Within ML-r²SCAN, the point defect V_Ge× in Ir5Mg2GeB2 in No. 127 (Ge-rich) is found to have a formation energy of 1.69 eV.